Estimated by a model fitted to DFT

SiC in F-43m, no. 216, diffusion of interstitial vanadium, 3C, +2 charge state; ML-estimated r2SCAN meta-GGA; migration barrier: 2.87 eV
ZrO2 in P4_2/nmc, no. 137, diffusion of interstitial molybdenum, tetragonal, +6 charge state; estimated HSE06 hybrid DFT; migration barrier: 3.17 eV